Estimates from a network trained on simulations for materials that may not exist (not simulated directly):

Calculations on antisite silicon on the cesium sublattice in Cs₄SiS₄ (space group P4₂/nmc, no. 137) (in the growth that favours it most) with ML-r2SCAN with HSE06 band edges (remark: further charges may be stable) yield a defect formation energy at mid-gap of 2.5 eV. Calculations on manganese at the lutetium position in CuLuCaSe₃ (space group Cmcm, no. 63) with an ML model of the study of a defect (r2SCAN, against HSE06's band edges) (remark: further charges may be stable) yield an energy of formation of the defect with the Fermi energy at the gap centre, in the growth limit that favours it of 0.1 eV. Calculations on the germanium vacancy in Rb₂GeS₃ (space group C2/m, no. 12) (in the growth that favours it most) with ML-r2SCAN with HSE06 band edges (remark: further charges may be stable) yield a defect formation energy at mid-gap of 1.1 eV. Calculations on Au on P's site in C5H4NO3PSn (space group P21/c) (in the growth that favours it most) with ML-r2SCAN with HSE06 band edges (remark: further charges may be stable) yield a defect formation energy at mid-gap of 4.5 eV. With ML-r2SCAN+rVV10 with HSE06 band edges, we obtain for nitrogen at the oxygen position in AsO₂ (space group Pnma, no. 62) (in the growth that favours it most) (remark: further charges may be stable) a defect formation energy at mid-gap of 3.4 eV. With ML-r2SCAN with HSE06 band edges, we obtain for chlorine at the oxygen position in AlLiS₂O₈ (space group P2/c, no. 13) (in the growth that favours it most) (remark: further charges may be stable) a defect formation energy at mid-gap of 2.3 eV. Calculations on Na on Sr's site in BaSr3O4 (space group Cmmm) (in the growth that favours it most) with ML-r2SCAN with HSE06 band edges (remark: further charges may be stable) yield a defect formation energy at mid-gap of -0.6 eV. With ML-r2SCAN with HSE06 band edges, we obtain for In on Sc's site in Li2Gd3ScTeO9 (space group P1) (in the growth that favours it most) (remark: further charges may be stable) a defect formation energy at mid-gap of 0.1 eV.